Q: What does ML-r²SCAN, quasi-harmonic to first order give for Cd₂₈O₅S₂₃ [P-4m2]?
A: The mean linear thermal expansion at 300 K by r2SCAN is 4 10⁻⁶/K.